Surrogate-model predictions

- wurtzite aluminum nitride [#186], complex formed by a silver atom occupying an aluminum lattice site and a hafnium atom occupying an aluminum lattice site: ML-HSE06 E_bind for n-type limit, E_F = E_c (isolated defects minus complex) 0.44 eV